Machine-learning estimates, not calculations

{"compound": "orthorhombic ditungsten carbide (010) covered by cubic scandium dodecaboride (111)", "method": "ML-r2SCAN+rVV10", "interfacial work of separation [J/m2]": 5.36}
{"compound": "monoclinic hafnium oxide (11-1) covered by hexagonal Pd2Ge(10-10)", "method": "ML-r2SCAN+rVV10", "remark": "this method failed a lab check: work of separation", "interfacial work of separation [J/m2]": 1.15}
{"compound": "trigonal selenium(10-10) covered by trigonal calcium metaantimonate (11-20)", "method": "ML-r2SCAN+rVV10", "interfacial work of separation [J/m2]": 0.37}
{"compound": "D022 NbGa3(101) covered by cubic HfRu(110)", "method": "ML-r2SCAN+rVV10", "interfacial work of separation [J/m2]": 3.78}
{"compound": "ditantalum silicide (101) (CuAl2 type) with a gallium(010) overlayer", "method": "ML-r2SCAN+rVV10", "remark": "this method has passed no lab check, and failed one on pairs that react", "interfacial work of separation [J/m2]": 3.06}
{"compound": "Imma BaAg2(011) on P6/mmm TiB2(10-12)", "method": "ML-r2SCAN+rVV10", "interfacial work of separation [J/m2]": 1.93}
{"compound": "Im-3m Mo(110) on I4/mmm Y2BiO2(103)", "method": "ML-r2SCAN+rVV10", "interfacial work of separation [J/m2]": 2.24}
{"compound": "magnesium oxide (001) (rock salt type) with a calcium(111) overlayer", "method": "ML-r2SCAN+rVV10", "remark": "this method failed a lab check: a work of adhesion's change between two substrates", "interfacial work of separation [J/m2]": 0.33}